Task: estimate the ML-DD-RSH-CAM result for Pd on Sr's site in SrSi7N10 (Pc) (remark: further charges may be stable).
Answer: transition level above valence band (0/-1) 2.91 eV

Q: What does ML-r²SCAN+rVV10 give for a (100)-oriented Ag6Y3CsSe5S3 surface (C2/m, no. 12)?
A: The ionization energy is 4.09 eV.